Surrogate-model predictions

estimated HSE06 predicts that a Li atom at an interstitial site beside Si on the Hf site in monoclinic HfO2 in P21/c (remark: shallow levels aren't counted) has a transition level above valence band (0/-1) of 4.63 eV.

surrogate HSE06 gives S at a site normally held by O and an interstitial F atom side by side in alpha-quartz SiO2 in P3221 (remark: shallow levels aren't counted) a transition level above valence band (0/-1) of 3.44 eV.